Estimates, from a fitted model

# ML-estimated electron affinity E_A [electron volts]; ML-estimated volume per atom [Å³]; ML-estimated band gap energy [eV]
GeCH6Br3N is 3.3, 16.18, 2.8
NaCdI2Cl is 3.1, 31.9, 3.4
SnGeH5Br3N2 is 3.4, 18.41, 2.8
CsRb0.53K1.47Sb (Fm-3m) is 1.0, 41.0, 1.1
Cs2AgAuBr5.89I0.11 is 4.9, 34.5, 1.5
Na4TiHgSe5 is 3.2, 26.3, 1.9
CsCa0.98Tm0.02Cl2.48Br0.52 is 1.0, 32.6, 7.6
In2Ge2Te7 is 4.7, 32.7, 0.67
BaNa2SiS4 is 2.5, 24.1, 4.2
Na4ZnP2 is 2.3, 25.6, 1.7
Zn0.79Sn1.21N2 is 4.7, 13.58, 1.4
Pr3Hf2SeN5 is 3.3, 16.55, 1.7
Zn1.3Sn0.7N2 is 4.3, 12.77, 1.4
CH6NPbF3 is 2.5, 10.04, 4.1
LiSi2 is 3.4, 16.79, 0.77
Ca3H19C5Br9N10 is 2.4, 15.07, 4.4
Ca4Sr9S13 is 2.0, 25.8, 4.2